Machine-learning estimates, not calculations

hexagonal BN, F–B defect pair (F$_\text{N}$–B$_\text{N}$) by ML-HSE06 -> E$_{bind}$ for B$_\text{N}^{-2}$ + F$_\text{N}^{0}$ -> (B$_\text{N}$-F$_\text{N}$)$^{-2}$ (energy released on pairing) 1.47 eV
cubic In$_2$O$_3$, vacancy–Hf defect pair (Vac$_\text{O}$–Hf$_\text{In}$) by ML-predicted HSE06 (remark: shallow levels aren't counted) -> transition level (+3/+1) above E$_v$ 2.38 eV
zinc-blende GaAs, interstitial Ta (Ta$_\text{i}$) diffusion, charge state +3 by ML-predicted r2SCAN -> migration barrier 1.79 eV
monoclinic HfO2 (space group P21/c), Cd on Hf's site next to N on O's site by ML-estimated HSE06 -> E$_{bind}$ for Cd$_\text{Hf}^{-2}$ + N$_\text{O}^{+4}$ -> (Cd$_\text{Hf}$-N$_\text{O}$)$^{+2}$ (energy released on pairing) 3.2 eV
SiC (space group F-43m), Zn migration by the vacancy mechanism, 3C, on Si's site, paired with a vacancy of Si, charge -4 by estimated r2SCAN -> migration barrier 3.88 eV
hafnium zirconium oxide (HfZrO$_4$) (space group Pc), As–Ag defect pair (As$_\text{Hf}$–Ag$_\text{Hf}$), modeled as an ordered alloy by ML-estimated HSE06 (remark: shallow levels aren't counted) -> acceptor level (0/−1) above E$_v$ 1.45 eV
BAs (space group F-43m), O migration by the interstitial mechanism, zinc-blende, charge -2 by ML-r2SCAN -> migration barrier 1.81 eV
zinc-blende InP (space group F-43m), Ge on In's site next to S on P's site by estimated HSE06 -> E$_{bind}$ for neutral defects (energy released on pairing) -0.26 eV
quartz (SiO$_2$) (space group P3$_2$21), O–Al defect pair (O$_\text{i}$–Al$_\text{Si}$) by ML-HSE06 (remark: shallow levels aren't counted) -> donor level (+1/0) above E$_v$ 1.15 eV
wurtzite AlN (space group P63mc), Te on N's site next to interstitial Li by ML-HSE06 (remark: shallow levels aren't counted) -> triple donor level (+3/+2) above E$_v$ 0.17 eV
diamond cubic Si, Ni–H defect pair (Ni$_\text{i}$–H$_\text{i}$) by ML-HSE06 -> E$_{bind}$ for H$_\text{i}^{+1}$ + Ni$_\text{i}^{0}$ -> (H$_\text{i}$-Ni$_\text{i}$)$^{+1}$ (energy released on pairing) 0.26 eV
diamond-cubic Ge (space group Fd-3m), I on Ge's site next to interstitial Cu by ML-estimated HSE06 -> E$_{bind}$ for neutral defects (energy released on pairing) 0.42 eV